Estimated by a model fitted to DFT

formula	symmetry	system	theory	pair binding energy (neutral defects, energy released on pairing) [eV]
monoclinic HfO2	P21/c	Nb on Hf's site next to P on Hf's site	ML-HSE06	0.43